Within an ML model of the study of adsorption in HSE06+D4 (starting from r2SCAN+rVV10's structures), a (110)-oriented Ba3AlSb3 surface (#64) is found to have a HSE06+D4 adsorption energy of hydrogen of 0.5 eV.
Within an ML model of the study of adsorption in HSE06+D4 (starting from r2SCAN's structures), a (111)-oriented HfTiFe3Ga surface (#38) is found to have a NH3 adsorption energy (HSE06+D4) of -1.4 eV.
Within an ML model of the study of adsorption in HSE06 (starting from r2SCAN's structures), a (110)-oriented Y3Al13Pt10 surface (#221) is found to have a CO adsorption energy (HSE06) of -1.4 eV.
Within ML-r2SCAN, a (121)-oriented RuIr4 surface (#87) is found to have a NH3 adsorption energy using the regularized-restored SCAN (r²SCAN) functional of -1.2 eV.
Within ML-RPBE, a (110)-oriented Mg17ScAl11 surface (#8) is found to have a DFT (RPBE) adsorption energy for N* of -0.8 eV.
a (112)-oriented Ti4AlGa4Ru5 surface (#123) was studied in ML-RPBE, where its DFT (RPBE) adsorption energy for O* equals -1.6 eV.
a (11-20)-oriented ordered Co3In3.5Ga3.5 surface (#160) was studied in ML-RPBE, where its DFT (RPBE) adsorption energy for H* equals -0.3 eV.
The (02-21) surface of V3S8 (R-3) was studied in an ML model of the study of adsorption in HSE06 (starting from r2SCAN's structures), where its OH adsorption energy (HSE06) equals 0.7 eV.